Machine-learning estimates, not calculations

Crystal & Method & Separation work [J m⁻²] \\
\hline
monoclinic YTaO$_{4}$(001) covered by trigonal SiO$_{2}$(10$\bar{1}$0) & ML-estimated r2SCAN+rVV10 & 3.36 \\